Crystal & Symmetry & System & Theory & Remark & VBM depth below vacuum [eV] \\
\hline
CoIn$_{2}$GaO$_{6}$ & No. 38 & (122)-oriented surface, from the bulk band edges & ML-HSE06 hybrid DFT & - & 7.42 \\
FrVF4·2H2O & C2/c & (100) slab, from the bulk band edges & ML-HSE06 hybrid DFT & - & 5.49 \\
Na3TbCl6 & P2_1/c, no. 14 & (10-1) slab, from the bulk band edges & ML-HSE06 hybrid DFT & 4f levels left out & 8.73 \\
Sr$_{2}$HfPbO$_{6}$ & No. 123 & (110)-oriented surface, from the bulk band edges & ML-r2SCAN meta-GGA & - & 6.30 \\
La$_{3}$Al$_{8}$BiO$_{18}$ & No. 1 & (11$\bar{1}$)-oriented surface, from the bulk band edges & ML-r2SCAN meta-GGA & - & 6.65 \\
Sr$_{2}$La$_{6}$MgO$_{12}$ & No. 215 & (110)-oriented surface, from the bulk band edges & ML-HSE06 hybrid DFT & - & 4.63 \\
ZnHfN2 & I41/amd & (210) surface, from the bulk band edges & ML-r2SCAN meta-GGA & - & 4.26 \\
ZnWO$_{4}$ (zinc tungstate) & No. 15 & (001)-oriented surface, from the bulk band edges & ML-r2SCAN meta-GGA & - & 8.10 \\
Zr$_{3}$O$_{3}$N$_{2}$ & No. 63 & (023)-oriented surface, from the bulk band edges & ML-HSE06 hybrid DFT & - & 6.23 \\
BaTiS$_{3}$ (barium titanium sulfide) & No. 26 & (100)-oriented surface, from the bulk band edges & ML-HSE06 hybrid DFT & - & 5.73 \\
ordered Mg$_{0.2}$Zn$_{0.8}$Se & No. 119 & (100)-oriented surface, from the bulk band edges & ML-HSE06 hybrid DFT & - & 6.38 \\
NiGeTeS$_{6}$ & No. 163 & (0001)-oriented surface, from the bulk band edges & ML-r2SCAN+U & - & 6.13 \\
Cs2Tl2PtO6 & C2/m & (11-2) surface, from the bulk band edges & ML-HSE06 hybrid DFT & - & 5.34 \\
CoTiTa2O8 & Immm & (132) surface, from the bulk band edges & ML-HSE06 hybrid DFT & - & 7.83 \\
Ge(SO$_{4}$)$_{2}$ (germanium(IV) sulfate) & No. 12 & (80$\bar{1}$)-oriented surface, from the bulk band edges & ML-r2SCAN meta-GGA & - & 9.47 \\
In$_{2}$FeP$_{3}$ & No. 119 & (001)-oriented surface, from the bulk band edges & ML-r2SCAN meta-GGA & - & 5.00 \\
BaLa2HgO5 & I4/mcm & (102) surface, from the bulk band edges & ML-HSE06 hybrid DFT & - & 4.92 \\
Lu4GeO8 & Pnma & (100) surface, from the bulk band edges & ML-r2SCAN meta-GGA & - & 6.03 \\
MgZrSnO4 & I4/mmm & (213) surface, from the bulk band edges & ML-HSE06 hybrid DFT & - & 4.89 \\
Ga2SiN3 & Cm & (20-1) surface, from the bulk band edges & ML-HSE06 hybrid DFT & - & 6.34 \\
BiAl(BSe3)2 & C2, no. 5 & (001) slab, from the bulk band edges & ML-HSE06 hybrid DFT & - & 5.74 \\
La3PtGa5O14 & P1 & (11-3) surface, from the bulk band edges & ML-HSE06 hybrid DFT & - & 6.77 \\
BiMnCoO$_{5}$ & No. 55 & (001)-oriented surface, from the bulk band edges & ML-r2SCAN+U & - & 4.97 \\
TiCo$_{2}$(PO$_{4}$)$_{2}$ & No. 2 & (011)-oriented surface, from the bulk band edges & ML-r2SCAN meta-GGA & - & 7.02 \\